NaZnTiNbO6 [R3] by ML-r2SCANh (remark: without LO-TO splitting) → top optical phonon 855 cm-1
GaNi2Sc [No. 225] by ML-r2SCAN (remark: without LO-TO splitting) → top optical phonon 257 cm-1
Cu6UMgGe2O14 [No. 15] by ML-r2SCAN (remark: without LO-TO splitting) → top optical phonon 790 cm-1
MoSnNiO6 [No. 102] by ML-r2SCAN+U (remark: without LO-TO splitting) → top optical phonon 839 cm-1